# Surrogate-model predictions for real and hypothetical materials

AlGeS3 [R-3], (4-1-32) surface by ML-r2SCAN+rVV10 -> ionization potential (IP) 6.33 eV
B1 K3 Se3(100) [P2_1/m, #11] by ML-r2SCAN+rVV10 -> ionization potential (IP) 3.94 eV
K1 P3 Th2(0001) [P-3m1, #164] by ML-r2SCAN+rVV10 -> ionization potential (IP) 1.91 eV
Cs6 Fr2 Ge1 O3 Se9 Zr3(10-4) [P-1, #2] by ML-r2SCAN+rVV10 -> ionization potential (IP) 4.05 eV